ML-r²SCAN+rVV10 with HSE06 band edges predicts that Pt(001) deposited on BeO(11−20) has an electron barrier of 5.88 eV.
ML-r²SCAN with HSE06 band edges gives a Sb atom occupying an As lattice site (Sb_As) in rhombohedral SrZr4(AsO4)6 (R-3, no. 148) (remark: further charges may be stable) a transition level above valence band (0/-1) of 5.01 eV.
ML-r²SCAN+rVV10 gives Ta2Pd3S8 (Pbam) (remark: without LO-TO splitting) a highest zone-center phonon frequency of 400 cm-1.
ML-r²SCAN with HSE06 band edges predicts that a Cu atom occupying a Zn lattice site (Cu_Zn) in orthorhombic Y2ZnS4 (Pnma, no. 62) (under the most favorable growth conditions for the defect) (remark: further charges may be stable) has a formation energy with Fermi level in mid gap of -0.02 eV.
ML-r²SCAN+rVV10 gives orthorhombic PrVNb2 (Imma, no. 74) a formation energy of 0.18 eV/atom.
ML-r2SCAN predicts that orthorhombic TaWN (Pmc21, no. 26) has a phonon-limited resistivity at 300 K of 17.7 μΩ cm.
ML-r²SCAN+rVV10 gives B2 YAg(111) grown on cubic Pd3Sn(111) (remark: this method failed a lab check) a work of separation of 2.79 J/m².
ML-r2SCAN gives hexagonal Y3Mg3AgAl2 (P-62m, no. 189) a shear modulus of 38.6 GPa.
ML-HSE06 gives K3MoF7 (Cm) an electronic permittivity of 2.01.
ML-HSE06 predicts that trigonal Sc3GeS2 (P-3m1, no. 164) has a predicted band gap of 0.00 eV.
ML-r2SCAN predicts that HgNb2O6 (P-31m) has an electronic permittivity by r2SCAN of 5.59.
ML-r²SCAN, from the Fermi surface predicts that triclinic Hf12N13 (P-1, no. 2) has a mean plasma frequency of 5.13 eV.
ML-r2SCAN gives Zr2Rh on diamond(001) an interface energy of 2.79 J/m².
ML-r2SCAN predicts that a pair of Cu_Y and Y_Cu antisite defects in orthorhombic Y2Cu2O5 (Pna21, no. 33) (charge: 0) has an energy to exchange two nearby atoms of 2.06 eV.
ML-r²SCAN+rVV10 gives the α-In2Se3 monolayer (octahedral In down)/Sn(100) interface a unrelaxed work of separation of 0.46 J/m².
ML-r²SCAN+rVV10 with HSE06 band edges predicts that the WSe2 monolayer/Au(100) interface (remark: this method failed a lab check) has an electron barrier of 0.93 eV.
ML-r2SCAN gives TeO2-ZrO2 glass (29 mol% ZrO2, balance TeO2) (remark: a learned potential made the glass) a static dielectric constant of 19.0.
ML-HSE06 + spin-orbit coupling predicts that the interface of In0.0625Al0.6875Ga0.25Sb with Ga0.375In0.625As, (001) orientation, at the in-plane lattice constant of GaSb (remark: this method failed a lab check) has a hole barrier from the first layer into the second of 0.20 eV.
ML-r²SCAN+rVV10 predicts that a neutral Se vacancy (V_Se) in triclinic CaMnHf2Se6 (P-1, no. 2) (in the selenium-rich limit) has a formation energy of 3.98 eV.
ML-HSE06 gives a Ce atom occupying a Li lattice site (Ce_Li) in tetragonal LiZnCu2P8 (P4/nmm, no. 129) (remark: further charges may be stable) a transition level above valence band (+1/0) of 1.21 eV.
ML-HSE06 predicts that monoclinic AgMg2Ga2NOF12 (Cm, no. 8) has a predicted band gap of 3.26 eV.
ML-r²SCAN+U gives rhombohedral CrSb3(PO4)6 (R3, no. 146) (temperature: 300 K) an isotopically pure lattice thermal conductivity of 2.04 W/(m K).
ML-r2SCAN gives Sn7CuS5 (Cmcm) a formation energy of -0.30 eV/atom.
ML-r²SCAN+rVV10 gives a neutral Po vacancy (V_Po) in trigonal Zn2TePo (P3m1, no. 156) (in the polonium-rich limit) a formation energy of 2.44 eV.